Fm-3m ZrB12(110) on R-3c Ga2O3(01-12), fit 2 was studied in ML-r2SCAN+rVV10 with HSE06 band edges (remark: this method failed a lab check), where its n-type SBH equals 0.69 eV.